Calculated results with some random noise added

| Formula | Symmetry | System | Method | Remark | Result |
|---|---|---|---|---|---|
| 2H-WSe2 | - | O in place of one Se atom next to a W vacancy | approximate HSE06 | - | E(0/-1) − E_VBM 0.2 eV |
| hexagonal La2O3 | - | Hf_La–V_La pair carrying total charge -2 | approximate r2SCAN | - | rate-limiting migration barrier (within the (0 0 1) plane) 2.05 eV |
| c-In2O3 | - | Mg on In's site next to Zr on In's site | approximate HSE06 | the host may rearrange around Mg_In(+1) | pair binding energy for a Fermi level at the host's own trapped hole's level 0.02 eV |
| CaF2 | Fm-3m | complex of one F atom in an interstitial position and a vacant Ca site at nearest-neighbour separation | approximate HSE06 | the host may rearrange around v_Ca(0) | binding energy, neutral complex from neutral partners 0.77 eV |
| zinc-blende GaP | - | N_P-Zn_Ga complex | approximate HSE06 | - | energy released by the reaction N_P(0) + Zn_Ga(-1) → N_P–Zn_Ga(-1) 0.6 eV |
| wurtzite GaN | - | Cd_Ga substitution next to a Fe atom occupying a Ga site | approximate HSE06 | - | complex binding energy for total charge -1 0.23 eV |
| 4H-SiC | - | silicon vacancy next to an extra, interstitial fluorine atom | approximate HSE06 | v_Si–F_i can rearrange into a lower defect; v_Si can rearrange into a lower defect | fixed-charge binding energy for v_Si(-2) + F_i(-1) → v_Si–F_i(-3) 1.93 eV |
| monoclinic HfO2 | - | substitutional Sr on the Hf sublattice beside N substituting for O | approximate HSE06 | N_O–Sr_Hf(0) has rearranged away from the named sites; the host may rearrange around N_O–Sr_Hf(0) | defect-pair binding energy for N_O(+2) + Sr_Hf(-2) → N_O–Sr_Hf(0) 1.78 eV |
| theta-Al2O3 | C2/m | F_O-H_i complex | approximate HSE06 | - | binding energy (positive if they attract) (F_O(-1) + H_i(-1) → F_O–H_i(-2)) -0.22 eV |
| h-BN | P63/mmc | Mg in place of one B atom paired with Mg substituting for B | approximate HSE06 | Mg_B–Mg_B(+2) can rearrange into a lower defect; the host may rearrange around Mg_B–Mg_B(+2); the host may rearrange around Mg_B–Mg_B(+1); Mg_B–Mg_B can rearrange into a lower defect | ε(+2/+1) − E_V 0.77 eV |
| SnO2 | - | Ru_i [+3], rutile, unpaired electrons: 1 | approximate r2SCAN | r2SCAN's barrier changed by -0.32 eV from the smaller supercell to the larger, so it may not be converged in the cell's size; If the spin changes on the way, to 3 unpaired electrons, the barrier in r2SCAN could be as low as 1.95 eV; If the spin changes on the way, to 3 unpaired electrons, the barrier in HSE06 could be as low as 2.03 eV | migration energy (along [1 -1 0]) 1.8 eV |
| β-Si3N4 | - | nearest-neighbour pair of C occupying one Si site and an extra H atom between lattice sites | approximate HSE06 | - | energy lowering upon pairing, C_Si(0) + H_i(+1) → C_Si–H_i(+1) 1.25 eV |
| ZnSe | F-43m | migration of interstitial hydrogen, zinc-blende, charge -1 | approximate r2SCAN | - | migration barrier (in all three dimensions) 0.95 eV |
| Ge | - | Au(i) in charge state +1, diamond-cubic | approximate r2SCAN | - | diffusion barrier (in all three dimensions) 0.24 eV |
| Ni | - | Co(Ni) diffusing via V(Ni), fcc | approximate r2SCAN | - | diffusion barrier (in all three dimensions) 1.2 eV |
| α-quartz SiO2 | - | hafnium in place of one silicon atom next to a V_O vacancy | approximate HSE06 | - | association energy for Hf_Si(0) + v_O(-1) → Hf_Si–v_O(-1) 0.58 eV |
| bulk 2H-MoS2 | - | single S vacancy and Cl substituting for S on neighbouring sites | approximate HSE06 | - | binding energy (positive if they attract) (Fermi level at the conduction band's bottom) 0.75 eV |
| bixbyite Y2O3 | - | Hf on Y's site next to interstitial H | approximate HSE06 | - | transition level above valence band (0/-1) 5.39 eV |
| HfZrO4 | Pc | W at a Hf site paired with an O_i interstitial, an ordered alloy | approximate HSE06 | - | (-1/-2) level measured from the valence band maximum 3.66 eV |
| diamond | - | phosphorus on the carbon site beside an aluminum atom occupying a carbon site | approximate HSE06 | - | 0/-2 level relative to the VBM 5.36 eV |
| monoclinic ZrO2 | - | complex of Ca on the Zr site and substitutional Cl on the O sublattice | approximate HSE06 | the host may rearrange around Ca_Zr(0) | neutral complex dissociation energy 4.12 eV |
| GaAs | F-43m | Ti migration by the interstitial mechanism, zinc-blende, charge +2, unpaired electrons: 2 | approximate r2SCAN | - | migration barrier (in all three dimensions) 1.69 eV |
| w-AlN | - | Zr on Al's site next to interstitial N | approximate HSE06 | - | +1/0 thermodynamic level (from VBM) 2.38 eV |
| silicon | - | Au_Si-Bi_Si complex | approximate HSE06 | - | charge-neutral pair binding energy 1.24 eV |